| formula | symmetry | functional | colour CIELAB (L*) |
|---|---|---|---|
| Au₂AgSr₃ | Cmmm | ML-r2SCAN meta-GGA | 68.5 |
| Zr3IrMg3 | Cmcm | ML-r2SCAN meta-GGA | 81.2 |
| InAlTiNb | P4mm | ML-r2SCAN meta-GGA | 76.3 |
| CuNiY₂ | P4/mmm | ML-r2SCAN meta-GGA | 70.4 |
| PtNb₅Zn₂ | I4/mmm | ML-r2SCAN meta-GGA | 82.7 |
| Al₄PtBa | Pmma | ML-r2SCAN meta-GGA | 78.5 |
| Ca₂N₂F | C2/c | ML-r2SCAN meta-GGA | 50.4 |
| Rh₁₂Ag₂Fe₃Be₂ | P3m1 | ML-r2SCAN meta-GGA | 86.4 |
| RhNb₂Ta | P4/mmm | ML-r2SCAN meta-GGA | 85.2 |
| La₈Ge₃P₃Pt₃ | R-3 | ML-r2SCAN meta-GGA | 68.7 |
| Sn₂Ni₉Sb | P4/mmm | ML-r2SCAN meta-GGA | 82.5 |
| Os₂Rh₅Mg₂As | P4/mbm | ML-r2SCAN meta-GGA | 82.5 |